Estimates for ideal, clean interfaces

| compound | method | remark | W_sep [J m-2] |
|---|---|---|---|
| monoclinic Nb₂Se(100)/cubic Ca(110) | ML-predicted r²SCAN+rVV10 | - | 1.4 |
| CsCl-type SmRh(100)/tetragonal Pd₄S(001) | ML-predicted r²SCAN+rVV10 | - | 4 |
| cubic YMg(100)/orthorhombic Sr₂In₂O₅(100) | ML-predicted r²SCAN+rVV10 | this method failed a lab check: work of separation | 4.4 |
| Rh(111) in contact with ε-TaN-type TaN(11−20) | ML-predicted r²SCAN+rVV10 | this method has passed no lab check, and failed one on pairs that react | 3 |
| tetragonal ZrS(001)/orthorhombic antiperovskite Ba₃GeO(010) | ML-predicted r²SCAN+rVV10 | this method failed a lab check: work of separation | 0.7 |
| Fd-3m LuIr2(110) on Pm-3m LuMg(110) | ML-predicted r²SCAN+rVV10 | - | 4.1 |
| cubic ScAl₃(110)/cubic Ta₃Al₂C(110) | ML-predicted r²SCAN+rVV10 | - | 3.1 |
| Y(0001) in contact with BeAl₂O₄(101) | ML-predicted r²SCAN+rVV10 | this method failed a lab check: a work of adhesion's change between two substrates | 2.2 |
| I-42d CuInSe2(101) on R-3m RbYS2(0001) | ML-predicted r²SCAN+rVV10 | - | 0.3 |
| cubic YIr₂(111)/cubic Cs₂GeF₆(111) | ML-predicted r²SCAN+rVV10 | this method failed a lab check: work of separation | 0.7 |
| Pm-3m TbMg(111) on Fm-3m Co(111) | ML-predicted r²SCAN+rVV10 | - | 3 |
| orthorhombic Na₂S₅(110)/perovskite LaLuO₃(001) | ML-predicted r²SCAN+rVV10 | - | 0.8 |